La3CuO5 (Cmm2), F-for-O substitution (F(O))
functional: ML-HSE06 hybrid DFT
remark: further charges may be stable
transition level above valence band (+1/0): 3.01 eV

melt-quenched amorphous Y0.33Ni0.32Al0.26Si0.09
functional: ML-r2SCAN meta-GGA
remark: a learned potential made the glass
density: 5.09 g/cm³

In0.625Ga0.375Sb/AlSb on InSb(001)
functional: ML-HSE06 with spin–orbit coupling
remark: this method failed a lab check
hole barrier from the first layer into the second: 0.29 eV

glassy S0.42Ge0.23Se0.19As0.16
functional: ML-r2SCAN+rVV10
remark: a learned potential made the glass
Young's modulus: 16.4 GPa

AgHg2BS4 (Pmn21)
functional: ML-r2SCANh
electronic permittivity: 7.12

K2GeO3 (Imm2), (110) surface
functional: ML-RPBE
adsorption energy of O by RPBE: 2.72 eV

CdCo on amorphous HfO2
functional: ML-r2SCAN meta-GGA
remark: a learned potential made the glass
unrelaxed work of separation: 0.54 J/m²

Ac2Hf2O7 (Fd-3m), interstitial O
functional: ML-r2SCAN with HSE06 band edges
remark: further charges may be stable
transition level above valence band (+1/0): 0.75 eV

Cu (111) bonded to YVO4 (110)
functional: ML-r2SCAN+rVV10 with HSE06 band edges
electron barrier: 0.34 eV

manganese diselenide (Pa-3), evaluated at temperature T = 300 K
functional: ML-r2SCAN+rVV10
isotopically pure lattice thermal conductivity: 3.4 W/(m K)

rubidium tin iodide (Pnma)
functional: ML-r2SCAN meta-GGA
electronic permittivity by r2SCAN: 5.13

BaCaCl4F16 (P422), (110) surface, from the bulk band edges
functional: ML-HSE06 hybrid DFT
ionization energy: 9.44 eV

Na2BeSe2 (P-4m2)
functional: ML-r2SCAN meta-GGA
formation energy: -1.07 eV per atom

glassy germanium yttrium oxynitride (Ge0.77Y0.23O1.641N0.162)
functional: ML-HSE06 hybrid DFT
remark: a learned potential made the glass
estimated gap with tail states: 4.15 eV

monolayer InSe on CoSi2(111)
functional: ML-r2SCAN+rVV10
unrelaxed work of separation: 0.32 J/m²

β-AlGaO3/β-Al0.25In0.5Ga1.25O3 on β-Ga2O3(010)
functional: an ML model of a dielectric-dependent hybrid with spin–orbit coupling
remark: this method failed a lab check
hole barrier from the first layer into the second: -0.15 eV